These calculated values have been blurred a little, so none is exact

formula; system; method; binding energy in the neutral charge state [eV]
monoclinic HfO2; first-neighbour pair formed by Si at a site normally held by Hf and Sc substituting for Hf; approximate HSE06; 1.06